These calculated values have been blurred a little, so none is exact.

Checked the approximate PBE0 association energy (energy released on pairing) for Hf_Ga^• + S_O^× → (Hf_Ga–S_O)^• for a hafnium substitutional on gallium complexed with a sulfur substitutional on oxygen in monoclinic Ga2O3 and got about -1.02 eV.
The approximate PBE0 data give the association energy (energy released on pairing) for Ti_Hf^• + Y_Hf^× → (Ti_Hf–Y_Hf)^• for a titanium substitutional on hafnium complexed with an yttrium substitutional on hafnium in ferroelectric orthorhombic HfO2 (remark: the host may rearrange around Ti_Hf–Y_Hf(+1)) as 0.31 eV.
We consider an yttrium substitutional on hafnium complexed with an oxygen vacancy in o-HfO2 (#29), for which the approximate PBE0 association energy (energy released on pairing) for Y_Hf′ + V_O^•• → (Y_Hf–V_O)^• is 0.31 eV.
The association energy (energy released on pairing) for Fermi level in the middle of the gap for an aluminum substitutional on hafnium complexed with an aluminum substitutional on hafnium in orthorhombic HfO2 (#29), according to approximate DFT-HSE06, is about 0.14 eV.
Using approximate DFT-HSE06, we find that the association energy (energy released on pairing) for Cd_Ga′ + Cd_Ga′ → (Cd_Ga–Cd_Ga)′′ for a cadmium substitutional on gallium complexed with a cadmium substitutional on gallium in hexagonal GaN is about -0.5 eV.
Turning to La on Hf's site next to Ti on Hf's site in HfSiO4 (I41/amd), the approximate PBE0 association energy (energy released on pairing) for La_Hf^× + Ti_Hf^× → (La_Hf–Ti_Hf)^× amounts to 0.3 eV.
The association energy (energy released on pairing) for As_Si^• + Zr_Si^× → (As_Si–Zr_Si)^• obtained with approximate PBE0 for an arsenic substitutional on silicon complexed with a zirconium substitutional on silicon in alpha-quartz SiO2 (#154) is about -0.1 eV.
The association energy (energy released on pairing) for Fermi level in the middle of the gap obtained with approximate DFT-HSE06 for a germanium substitutional on indium complexed with a zinc substitutional on indium in cubic In2O3 is about 0.6 eV.
What does approximate DFT-HSE06 give for the association energy (energy released on pairing) for Al_Ti^× + F_O^• → (Al_Ti–F_O)^• of an aluminum substitutional on titanium complexed with a fluorine substitutional on oxygen in tetragonal SrTiO3 (#140) (remark: sensitive to the host's soft mode; the perfect host can distort, which the reference lacks)? about 0.12 eV.
The association energy (energy released on pairing) for Fermi level at the conduction band minimum that approximate DFT-HSE06 assigns to a carbon substitutional on oxygen complexed with a sulfur substitutional on oxygen in alpha-quartz SiO2 (#154) (remark: C_O–S_O(-2) has rearranged away from the named sites) is about 1.34 eV.
Applied to Mg on Ga's site next to N on As's site in zinc-blende GaAs (F-43m), approximate DFT-HSE06 gives the association energy (energy released on pairing) for Fermi level in the middle of the gap as about 0.97 eV.
In this work, the association energy (energy released on pairing) for Fermi level at the conduction band minimum for B on Si's site next to a vacancy of Ge in zinc-blende SiGe (F-43m, an ordered alloy) (remark: B_Si–v_Ge(-2) can rearrange into a lower defect; B_Si(-1) can rearrange into a lower defect; v_Ge(-3) can rearrange into a lower defect) at the approximate DFT-HSE06 level is -1.0 eV.
Applied to an aluminum substitutional on zirconium complexed with a gallium substitutional on zirconium in monoclinic ZrO2 (#14) (remark: the host may rearrange around Al_Zr–Ga_Zr(+2); the host may rearrange around Al_Zr(+1); the host may rearrange around Ga_Zr(+2)), approximate DFT-HSE06 gives the association energy (energy released on pairing) for Fermi level at the host's own trapped hole's level as about 1.49 eV.
The entry for N on O's site next to N on O's site in rutile GeO2 (P42/mnm) records the approximate DFT-HSE06 association energy (energy released on pairing) for Fermi level at the conduction band minimum as -0.45 eV.
The predicted association energy (energy released on pairing) for Fermi level at the conduction band minimum for a hafnium substitutional on gallium complexed with a hafnium substitutional on gallium in beta-Ga2O3 (#12), using approximate DFT-HSE06, is -0.40 eV.
